A fitted model's guesses for known or invented materials.

crystal  symmetry  theory  cohesive energy [eV/atom]
Li$_3$Cu$_2$Al$_5$S$_{10}$  Pna2$_1$  ML-r²SCAN  4.3
Zn$_6$In$_6$Ag$_8$Au$_3$  P4/nmm  ML-r²SCAN  2.5
Ga2Al2SiSb2Te  P222  ML-r²SCAN  3.3
BiPbIrO6  P-31c  ML-r²SCAN  4.2
Cs$_4$Mg$_2$TaVS$_8$  Fddd  ML-r2SCAN+rVV10  4.2
K$_4$Sr$_2$GeP$_4$  Cc  ML-r2SCAN+rVV10  3.1
SrCo$_2$In$_3$  Cmcm  ML-r²SCAN  3.2
PuGe$_2$Te$_4$  Cmcm  ML-r2SCAN+rVV10  3.6
BaLa$_6$Ho$_2$Sn$_3$O$_{19}$  Pna2$_1$  ML-r²SCAN  6.4
butter of antimony  C2/m  ML-r²SCAN  2.6
Mg2Zr3O8  C2/m  ML-r²SCAN  6.7
Ti$_3$NbIn$_2$  P4/mmm  ML-r²SCAN  4.4
Li$_7$CaIn$_3$Ga$_2$Bi$_5$  I4/mmm  ML-r2SCAN+rVV10  2.6
Ga$_9$Be$_3$Si$_4$  P4/mmm  ML-r²SCAN  3.3
Ti$_6$Bi$_2$P  P$\bar{6}$2m  ML-r²SCAN  4.5
Ba$_2$MgCu$_3$N$_4$  P$\bar{4}$m2  ML-r²SCAN  3.9